Surrogate-model predictions

Compound & Space group & System & Method & Remark & Result \\
\hline
2H-molybdenum disulfide & - & Ag-for-Mo substitution neighboring a Cu-for-Mo substitution (AgMo–CuMo) & estimated HSE06 & shallow levels aren't counted & (0/-) level relative to the valence band maximum 0.24 eV \\
w-aluminum nitride & - & C-for-Al substitution neighboring a Hf-for-Al substitution (CAl–HfAl) & estimated HSE06 & shallow levels aren't counted & (2+/+) level relative to the valence band maximum 3.22 eV \\
hexagonal La2O3 & P-3m1 & F on O's site next to Zr on La's site & ML-HSE06 & shallow levels aren't counted & (2+/0) level relative to the valence band maximum 4.69 eV \\
wurtzite gallium nitride & - & Sc-for-Ga substitution neighboring a C interstitial ($\mathrm{Sc_{Ga}}$–$\mathrm{C_{i}}$) & ML-predicted HSE06 & shallow levels aren't counted & (+/0) level relative to the valence band maximum 1.79 eV \\
cubic calcium fluoride & - & N-for-F substitution neighboring a C interstitial ($\mathrm{N_{F}}$–$\mathrm{C_{i}}$) & surrogate HSE06 & shallow levels aren't counted & (-/2-) level relative to the valence band maximum 6.6 eV \\
cubic Y2O3 & Ia-3 & Hf on Y's site next to Ta on Y's site & ML-predicted HSE06 & shallow levels aren't counted & (3+/2+) level relative to the valence band maximum 4.22 eV \\
corundum (alumina) & - & B-for-Al substitution neighboring an Y-for-Al substitution (BAl–YAl) & ML-predicted HSE06 & shallow levels aren't counted & (2-/4-) level relative to the valence band maximum 8.03 eV \\
monoclinic zirconia & P2$_1$/c & Ga-for-O substitution neighboring a Mg-for-Zr substitution (GaO–MgZr) & ML-predicted HSE06 & shallow levels aren't counted & (-/2-) level relative to the valence band maximum 3.67 eV \\
β-silicon nitride & P6$_3$/m & As-for-N substitution neighboring a C-for-N substitution (AsN–CN) & ML-HSE06 & shallow levels aren't counted & (+/0) level relative to the valence band maximum 1.95 eV \\
α-quartz silica & P3$_2$21 & C-for-O substitution neighboring a Sr-for-Si substitution (CO–SrSi) & ML-HSE06 & shallow levels aren't counted & (+/0) level relative to the valence band maximum 3.8 eV \\
β-gallium oxide & - & Ba-for-Ga substitution neighboring a Fe-for-Ga substitution (BaGa–FeGa) & surrogate HSE06 & shallow levels aren't counted & (0/-) level relative to the valence band maximum 1.53 eV \\
zinc-blende indium phosphide & - & F-for-P substitution neighboring a Si-for-P substitution (FP–SiP) & ML-predicted HSE06 & shallow levels aren't counted & (+/-) level relative to the valence band maximum 1.17 eV \\
BN (boron nitride) & F$\bar{4}$3m & Ni interstitial neighboring an O interstitial ($\mathrm{Ni_{i}}$–$\mathrm{O_{i}}$) & ML-HSE06 & shallow levels aren't counted & (0/-) level relative to the valence band maximum 4.44 eV \\
sinoite (disilicon dinitride oxide) & - & Ga-for-Si substitution neighboring a vacant N site (GaSi–VN) & ML-HSE06 & shallow levels aren't counted & (2+/0) level relative to the valence band maximum 0.89 eV \\
bixbyite In2O3 & Ia-3 & Li on In's site next to Zn on In's site & surrogate HSE06 & shallow levels aren't counted & (+/0) level relative to the valence band maximum 0.65 eV \\
diamond cubic silicon & - & Co interstitial neighboring a F interstitial ($\mathrm{Co_{i}}$–$\mathrm{F_{i}}$) & estimated HSE06 & shallow levels aren't counted & (2+/0) level relative to the valence band maximum 0.26 eV \\
zinc-blende ZnS & - & In-for-Zn substitution neighboring a Cr interstitial ($\mathrm{In_{Zn}}$–$\mathrm{Cr_{i}}$) & ML-HSE06 & shallow levels aren't counted & (+/0) level relative to the valence band maximum 2.78 eV \\
2H-WS2 & P63/mmc & Ga on S's site next to Se on S's site & estimated HSE06 & shallow levels aren't counted & (0/-) level relative to the valence band maximum 0.77 eV \\
diamond-cubic germanium & - & substitutional vanadium dopant neighboring a Mn interstitial & ML-predicted HSE06 & shallow levels aren't counted & (+/0) level relative to the valence band maximum 0.51 eV \\
zinc-blende gallium arsenide & F$\bar{4}$3m & F-for-As substitution neighboring a vanadium interstitial & ML-estimated HSE06 & shallow levels aren't counted & (+/0) level relative to the valence band maximum 0.76 eV \\
4H-silicon carbide & P6$_3$mc & Mg-for-C substitution neighboring a Pd-for-Si substitution (MgC–PdSi) & estimated HSE06 & shallow levels aren't counted & (2+/+) level relative to the valence band maximum 0.48 eV \\
monoclinic hafnium oxide & - & B-for-Hf substitution neighboring a Zr-for-Hf substitution (BHf–ZrHf) & ML-predicted HSE06 & shallow levels aren't counted & (2-/3-) level relative to the valence band maximum 5.46 eV \\
InGaZnO4 & P2/m & B on Zn's site next to La on Ga's site, an ordered alloy & ML-HSE06 & shallow levels aren't counted & (2+/+) level relative to the valence band maximum 0.23 eV \\
HfZrO4 & Pc & Cd on Zr's site next to a vacancy of Hf, an ordered alloy & estimated HSE06 & shallow levels aren't counted & (-/2-) level relative to the valence band maximum 1.46 eV \\
CuAu-type GaInAs$_2$ & - & Li-for-In substitution neighboring a vacant Ga site (LiIn–VGa), ordered alloy structure & ML-estimated HSE06 & shallow levels aren't counted & (-/2-) level relative to the valence band maximum 0.5 eV \\
zircon-type hafnium silicate & - & Si antisite on the Hf site neighboring a Cl interstitial ($\mathrm{Si_{Hf}}$–$\mathrm{Cl_{i}}$) & ML-HSE06 & shallow levels aren't counted & (2-/3-) level relative to the valence band maximum 5.79 eV \\
zinc-blende SiGe & - & As-for-Ge substitution neighboring a P-for-Si substitution (AsGe–PSi), ordered alloy structure & surrogate HSE06 & shallow levels aren't counted & (+/0) level relative to the valence band maximum 0.61 eV \\
3C-gallium phosphide & - & C-for-P substitution neighboring a Sr-for-Ga substitution (CP–SrGa) & surrogate HSE06 & shallow levels aren't counted & (0/-) level relative to the valence band maximum 0.45 eV \\